Within ML-r2SCAN with HSE06 band edges, a nitrogen-for-sulfur substitution (NS) in trigonal BaAg2SnS4 (P3121) (remark: further charges may be stable) is found to have a (0/−) defect level above the top of the valence band of 0.6 eV. A nitrogen-for-oxygen substitution (NO) in monoclinic YTaO4 (P2/c) was studied in ML-r2SCAN with HSE06 band edges (remark: further charges may be stable), where its (0/−) defect level above the top of the valence band equals 1.9 eV. Al on Si's site in Cu2ZnSiS4 (Pmn21) was studied in ML-r2SCAN with HSE06 band edges (remark: further charges may be stable), where its (0/−) defect level above the top of the valence band equals 0.1 eV. Within ML-r2SCAN+rVV10 with HSE06 band edges, an antimony-for-tellurium substitution (SbTe) in hexagonal BTe (P63/mmc) (remark: further charges may be stable) is found to have a (0/−) defect level above the top of the valence band of 0.2 eV. Within ML-PBE0, Ca on Ga's site in Ga2O3 (C2/m) (remark: further charges may be stable) is found to have a (0/−) defect level above the top of the valence band of 1.2 eV. Within ML-HSE06, an oxygen-for-fluorine substitution (OF) in tetragonal BaMgBiF (P4/nmm) (remark: further charges may be stable) is found to have a (0/−) defect level above the top of the valence band of 0.0 eV. An arsenic-on-tellurium antisite (AsTe) in monoclinic LiAsTe2 (C2/m) was studied in ML-r2SCAN with HSE06 band edges (remark: further charges may be stable), where its (0/−) defect level above the top of the valence band equals 0.1 eV. Within ML-r2SCAN with HSE06 band edges, a chromium-for-gallium substitution (CrGa) in tetragonal AgZn2GaSe4 (I-42m) (remark: further charges may be stable) is found to have a (0/−) defect level above the top of the valence band of 1.4 eV. Within ML-r2SCAN with HSE06 band edges, Ag vacancy in SrAg2O2 (I41/amd) (remark: further charges may be stable) is found to have a (0/−) defect level above the top of the valence band of 0.4 eV. An aluminum-on-arsenic antisite (AlAs) in triclinic K3AlAs2 (P-1) was studied in ML-r2SCAN+rVV10 with HSE06 band edges (remark: further charges may be stable), where its (0/−) defect level above the top of the valence band equals 0.7 eV. A germanium-for-phosphorus substitution (GeP) in trigonal AlSiP (P3m1) was studied in ML-r2SCAN with HSE06 band edges (remark: further charges may be stable), where its (0/−) defect level above the top of the valence band equals 0.5 eV. Within ML-r2SCAN with HSE06 band edges, a silicon-for-vanadium substitution (Si_V) in rhombohedral Ba3(VS4)2 (R-3m) (remark: further charges may be stable) is found to have a (0/−) defect level above the top of the valence band of 0.5 eV. A cobalt-for-aluminum substitution (CoAl) in monoclinic Ca3Al2As4 (C2/c) was studied in ML-r2SCAN with HSE06 band edges (remark: further charges may be stable), where its (0/−) defect level above the top of the valence band equals 0.2 eV. Within ML-HSE06, a substitutional samarium impurity at the palladium site in monoclinic Pd(NO3)2 (palladium dinitrate) (No. 14) (remark: further charges may be stable; 4f levels left out) is found to have a (0/−) defect level above the top of the valence band of 2.7 eV. Within ML-HSE06, Be on B's site in B2O3 (Cmc21) (remark: further charges may be stable) is found to have a (0/−) defect level above the top of the valence band of 1.3 eV. Within ML-r2SCAN with HSE06 band edges, a tin-on-sulfur antisite (SnS) in tetragonal Zn2SnS4 (I-42m) (remark: further charges may be stable) is found to have a (0/−) defect level above the top of the valence band of 2.2 eV. Within ML-DD-RSH-CAM, a tantalum-on-gallium antisite (TaGa) in tetragonal Sr2GaTaO6 (I4/m) (remark: further charges may be stable) is found to have a (0/−) defect level above the top of the valence band of 5.9 eV. Within ML-r2SCAN+rVV10 with HSE06 band edges, a magnesium monovacancy (VMg) in tetragonal NaMgZnAlS4 (P-42c) (remark: further charges may be stable) is found to have a (0/−) defect level above the top of the valence band of 1.4 eV. Within ML-DD-RSH-CAM, a nitrogen monovacancy (VN) in monoclinic C8H6CuN3 (P21/c) (remark: further charges may be stable) is found to have a (0/−) defect level above the top of the valence band of 2.9 eV. Within ML-HSE06, an antimony-for-fluorine substitution (SbF) in orthorhombic MgGaF5 (C2221) (remark: further charges may be stable) is found to have a (0/−) defect level above the top of the valence band of 6.1 eV. Within ML-DD-RSH-CAM, O on As's site in CuGa3As2Se2 (P-4m2) (remark: further charges may be stable) is found to have a (0/−) defect level above the top of the valence band of 1.0 eV. Within ML-r2SCAN with HSE06 band edges, Ru on Mg's site in SrMg3(CO3)4 (R32) (remark: further charges may be stable) is found to have a (0/−) defect level above the top of the valence band of 5.2 eV. Within ML-r2SCAN+rVV10 with HSE06 band edges, a nitrogen-for-tellurium substitution (NTe) in tetragonal Cu2GaAlTe4 (I-4) (remark: further charges may be stable) is found to have a (0/−) defect level above the top of the valence band of 0.0 eV. A chromium-for-titanium substitution (CrTi) in tetragonal Sm2Ti2O5S2 (I4/mmm) was studied in ML-r2SCAN with HSE06 band edges (remark: further charges may be stable; 4f levels left out), where its (0/−) defect level above the top of the valence band equals 0.9 eV.